Machine-learning estimates, not calculations

compound	space group	system	theory	remark	(-4/-2) level's depth below the conduction band minimum [eV]
quartz (silicon dioxide)	#154	Si vacancy defect complexed with Mg substituting for Si	ML-estimated HSE06	shallow levels aren't counted	1.9